Estimated by a model fitted to DFT

| Formula | Space group | Case | Functional | Remark | Result |
|---|---|---|---|---|---|
| HfSiO4 | I41/amd | Ge on Hf's site next to Zr on Hf's site | ML-estimated HSE06 hybrid DFT | - | association energy for (Ge_Hf–Zr_Hf)³⁻ formed from Ge_Hf²⁻ + Zr_Hf⁻ (energy released on pairing) -0.35 eV |
| ceria (CeO2) | Fm-3m, cubic | chlorine-zinc pair (Cl_i–Zn_Ce) | ML-HSE06 hybrid DFT | - | association energy for Fermi energy at mid-gap (energy released on pairing) 1.45 eV |
| bixbyite In2O3 | Ia-3, cubic | germanium-bromine pair (Ge_In–Br_O) | surrogate HSE06 hybrid DFT | - | association energy for (Br_O–Ge_In)⁴⁺ formed from Br_O³⁺ + Ge_In⁺ (energy released on pairing) -0.73 eV |
| beta-Ga2O3 | C2/m, monoclinic | defect pair of a vanadium interstitial and molybdenum at the gallium position | surrogate HSE06 hybrid DFT | shallow levels aren't counted | E(5+/4+) - E_VBM 1.26 eV |
| rutile GeO2 | P4_2/mnm, tetragonal | vacancy-lithium pair (V_O–Li_Ge) | ML-estimated HSE06 hybrid DFT | - | association energy for (Li_Ge–V_O)⁺ formed from Li_Ge⁻ + V_O²⁺ (energy released on pairing) 2.09 eV |
| monoclinic ZnGaInO4 | P2/m, monoclinic | hydrogen-silver pair (H_i–Ag_Zn), an ordered alloy | ML-estimated HSE06 hybrid DFT | - | association energy for Fermi energy at mid-gap (energy released on pairing) 0.77 eV |
| β-Si3N4 | P6_3/m, hexagonal | oxygen-aluminum pair (O_N–Al_Si) | surrogate HSE06 hybrid DFT | - | association energy for (Al_Si–O_N)⁰ formed from Al_Si⁻ + O_N⁺ (energy released on pairing) 1.3 eV |
| rutile SnO2 | - | diffusion of interstitial bromine, singly positive | ML-estimated r2SCAN meta-GGA | - | migration barrier 0.51 eV |
| hexagonal La2O3 | P-3m1, trigonal | iron-germanium pair (Fe_i–Ge_La) | surrogate HSE06 hybrid DFT | - | association energy for (Ge_La–Fe_i)⁵⁺ formed from Ge_La⁺ + Fe_i⁴⁺ (energy released on pairing) 0.5 eV |
| rhombohedral AlLaO3 | R-3c, rhombohedral | vacancy-niobium pair (V_La–Nb_Al) | ML-predicted HSE06 hybrid DFT | shallow levels aren't counted | E(2-/3-) - E_VBM 4.93 eV |
| rhombohedral YOF | - | diffusion of interstitial tungsten, net charge 0 | ML-r2SCAN meta-GGA | - | migration barrier 2.11 eV |
| ZnO | - | yttrium-silicon pair (Y_Zn–Si_Zn) | ML-predicted HSE06 hybrid DFT | - | association energy for (Si_Zn–Y_Zn)³⁺ formed from Si_Zn²⁺ + Y_Zn⁺ (energy released on pairing) -0.87 eV |